Estimates for ideal, clean interfaces

Task: estimate the surrogate r²SCAN+rVV10 result for a cubic ZrB<sub>12</sub>(100)/tetragonal CaMoO<sub>4</sub>(001) stack (remark: this method failed a lab check: work of separation).
Answer: work of separation 1.51 J/m2

Q: What does surrogate r²SCAN+rVV10 give for a hexagonal YB<sub>2</sub>(10-11)/cubic Ca<sub>3</sub>SnO(100) stack (remark: this method failed a lab check: work of separation)?
A: The work of separation is 1.27 J/m2.

Task: estimate the surrogate r²SCAN+rVV10 result for a tetragonal Bi<sub>2</sub>OS<sub>2</sub>(001)/cubic PtP<sub>2</sub>(100) stack.
Answer: work of separation 1.06 J/m2

Task: estimate the surrogate r²SCAN+rVV10 result for a cubic ZrMo<sub>2</sub>(111)/hexagonal Mo<sub>2</sub>GaC(0001) stack.
Answer: work of separation 6.33 J/m2

Q: What does surrogate r²SCAN+rVV10 give for a cubic GaN(111)A/rhombohedral YOF(0001) stack?
A: The work of separation is 1.37 J/m2.

Task: estimate the surrogate r²SCAN+rVV10 result for an orthorhombic LaRh(010)/trigonal Ti<sub>2</sub>O(0001) stack.
Answer: work of separation 3 J/m2

Task: estimate the surrogate r²SCAN+rVV10 result for the Ir(111)–Al<sub>2</sub>SiO<sub>5</sub>(101) interface (remark: this method failed a lab check: a work of adhesion's change between two substrates).
Answer: work of separation 0.93 J/m2

Q: What does surrogate r²SCAN+rVV10 give for a cubic YAg(100)/tetragonal AgAlSe<sub>2</sub>(101) stack (remark: this method failed a lab check: work of separation)?
A: The work of separation is 2.35 J/m2.